Predictions of a model fitted to DFT (not first-principles results).

| Compound | Symmetry | Method | Result |
|---|---|---|---|
| barium zirconium selenide | P1̄ | ML-r²SCAN | r2SCAN electronic dielectric constant 8.8 |
| Hf6CuTe5PN6 | I-42d | ML-HSE | optical permittivity ε_opt 9.7 |
| As₂CoCu₂O₈ | P1̄ | ML-r2SCAN+U and HSE06 | optical permittivity ε_opt 3.63 |
| NbVO4 | P1 | ML-HSE | optical permittivity ε_opt 5.18 |
| La₄N₂Se₃ | C2/c | ML-r²SCAN | optical permittivity ε_opt 6.82 |
| AuS₂ScSeY | C2/m | ML-HSE | optical permittivity ε_opt 7.87 |
| F₄OPdTi | Pbcm | ML-HSE | optical permittivity ε_opt 3.28 |
| Li3ZnYSiN4 | C2/m | ML-r²SCAN | r2SCAN electronic dielectric constant 5.23 |
| CaN₂Zr | R3̄m | ML-r²SCAN | optical permittivity ε_opt 8.5 |
| CH3MnNa3O7As2 | P21/m | ML-HSE | optical permittivity ε_opt 2.65 |
| O₇P₂V | C2/c | ML-r2SCAN+U and HSE06 | optical permittivity ε_opt 2.80 |
| cadmium telluride | P3₂21 | ML-r2SCAN and r2SCAN+rVV10 | optical permittivity ε_opt 10.2 |
| Hf₃O₁₂Sr₄Ti | Im3̄m | ML-HSE | optical permittivity ε_opt 4.14 |
| O₄STi | Pnma | ML-HSE06, on the structure from r2SCAN+U | optical permittivity ε_opt 3.73 |
| MnInDyF6 | P312 | ML-HSE | optical permittivity ε_opt 2.41 |
| Ba24Nb8S33O11 | P21 | ML-r²SCAN | optical permittivity ε_opt 4.52 |
| Ge₂N₃Na | Cmc2₁ | ML-HSE | optical permittivity ε_opt 4.42 |
| Al₄As₄CdSe | R3m | ML-r²SCAN | optical permittivity ε_opt 7.88 |
| BiGaCl6 | Cm | ML-r²SCAN | r2SCAN electronic dielectric constant 3.24 |
| Ag2B2SeS3 | C2 | ML-HSE | optical permittivity ε_opt 6.86 |
| BaCdInNaTe₄ | Cc | ML-r²SCAN | r2SCAN electronic dielectric constant 6.58 |
| cesium oxalate | P2₁/c | ML-HSE | optical permittivity ε_opt 2.40 |
| C₁₁H₁₄O₈ | P2₁ | ML-r²SCAN | r2SCAN electronic dielectric constant 2.46 |
| Ca₅Mg₅O₁₆Zn₆ | C2/m | ML-r2SCAN+U and HSE06 | optical permittivity ε_opt 3.50 |